| Formula | Space group | Case | Method | Result |
|---|---|---|---|---|
| NaGa5S8 | P-42m | at 300 K | ML-r²SCAN+rVV10 | isotopically pure lattice thermal conductivity 5.9 W/(m K) |
| Al4GaCuAuS | No. 8 | - | ML-r²SCAN | plasma frequency 4.48 eV |
| MgBr2·9H2O | No. 15 | - | ML-r²SCAN+rVV10 | mean electron effective mass 0.45 m_e |
| ScPt3/AlSb(110) stack | - | - | ML-r²SCAN | interface energy 0.04 J/m² |
| Cs3PaTa2Ge3O15 | No. 25 | (012) surface | ML-r²SCAN+rVV10 | ionization energy 5.45 eV |
| Mg2OSe | No. 22 | (010) surface | ML-r²SCAN | ionization energy 5.35 eV |
| Mg-Pd compound Mg2Pd7 | No. 63 | (130) surface | ML-r²SCAN | surface energy 1.50 J/m2 |
| InSbSe3 | No. 36 | - | ML-r²SCAN | electronic permittivity by r2SCAN 11.8 |